* Sr2GdSbO6 (P21/c), Mg on Gd's site: ML-r²SCAN with HSE06 band edges (remark: further charges may be stable) transition level above valence band (0/-1) 1.08 eV
* NiMgRb2F6 (Pbcn): ML-hybrid DFT (HSE06) estimated band gap 6.47 eV
* Si0.96875Ge0.03125/Si0.875Ge0.125 heterojunction, (001) orientation, at the in-plane lattice constant of Si0.59Ge0.41: ML-HSE06 + spin-orbit coupling (remark: this method failed a lab check) hole barrier from the first layer into the second -0.04 eV
* Ti6Mo6AsAu2N3(10-1) surface (C2/m): ML-r²SCAN+D4 work function 3.94 eV